Neural-network predictions for materials that may not exist (not simulated directly).

Ca6N5Tl in P6_3/mcm, no. 193, (10-12) slab, from the bulk band edges by ML-HSE06 → E$_{vac}$ − E$_{VBM}$ 3.4 eV
Ba2SrSeS2O12 in P-421m, (201) surface, from the bulk band edges by ML-r2SCAN → E$_{vac}$ − E$_{VBM}$ 6.9 eV